ML-r²SCAN predicts that TeIr6Si4 (P-6m2) has an interband ε2 (0.75 eV) of 27.8. ML-optB86b-vdW gives AtRuCBr2O (P-1) a net moment of 0.000 μB/atom. ML-r2SCAN+U+rVV10 predicts that PuKRbCl6 (No. 2) has a distance to the next conduction band of its spin of 0.03 eV. ML-r²SCAN gives Fe4Pd3W (No. 139) a permittivity at 633 nm (ε2) of 31.3. ML-r²SCAN gives Rh2CuZn (P1) an interband ε2 (1.5 eV) of 35.3. ML-r²SCAN gives Ru2Mg8Ca10O15 (No. 71) a density of 3.90 g/cm³. ML-r2SCAN shifted to the HSE06 gap predicts that SnTi3O8 (No. 121) has an onset of direct absorption at 10 per μm of 4.61 eV. ML-r²SCAN gives InAl2Ga3Ba5 (No. 44) a longitudinal sound speed of 3.18 km/s. ML-r2SCAN and r2SCAN+rVV10 predicts that AgYBaSe3 (No. 11) has a highest polar longitudinal frequency of 219 cm-1. ML-r²SCAN predicts that Al2FeTi3N (No. 227) has an elastic constant (C11) of 323 GPa. ML-r2SCAN+rVV10 gives C9H14N2Te7 (No. 4) an electron density of states mass of 3.2 m_e. ML-r²SCAN gives ZrHf33TeC32 (No. 25) a least unscreened plasma energy over polarisations of 1.94 eV. ML-r2SCAN+rVV10 shifted to the HSE06 gap predicts that CsAgHfS3 (P21/m) has a refractive index at 589 nm (along c) of 2.65. ML-r²SCAN predicts that Ga2Au4ScY (No. 166) has a lowest plasmon of 12.8 eV. ML-r²SCAN gives O3Cu10 (No. 42) a cohesive energy of 3.92 eV/atom. ML-r²SCAN gives Hf3O4H4 (No. 13) a volume of 9.32 Å³/atom.